A fitted model's guesses for known or invented materials

Calculations on niobium iridium zinc antimonide (Nb2Ir3ZnSb3) (P3m1) with ML-r²SCAN+rVV10 yield a net spin moment of 0.000 μB per atom. Calculations on a Ge-on-In substitution in indium antimonide (InSb) (F-43m) with ML-DD-RSH-CAM (remark: further charges may be stable) yield a (+/0) CTL below the CBM of 0.00 eV. With ML-r²SCAN+rVV10, we obtain for cubic CsF (100) on a kesterite Cu2ZnGeTe4 (001) substrate an interface dipole of -2.19 eV. Calculations on HoTi3Mn12Co16 intermetallic (P4/mmm) with ML-DFT-r2SCAN yield a F_vib(600 K) of -108 meV per atom. Calculations on Ca3LaAl24Cu16 intermetallic (I4mm) with ML-DFT-r2SCAN yield a net spin moment of 0.000 μB per atom. Calculations on potassium gadolinium bromide (K2GdBr5) (Pnma) with ML-r²SCAN+SOC yield a conduction-band spin-splitting coefficient α of 0.0000 eV Å. Calculations on NSbV2 (P63/mmc) with ML-DFT-r2SCAN yield a crystallographic density Dx of 7.01 g/cm3. Calculations on Ga2SSe3Zn (P1) (at T = 300 K) with ML-DFT-r2SCAN yield a mode-heat-capacity-weighted average anharmonic linewidth as a percentage of frequency of 0.87.